Ba3NiSb2O9 (P63/mmc)
functional: ML-r2SCAN+U
remark: without LO-TO splitting
highest zone-center phonon frequency: 765 cm-1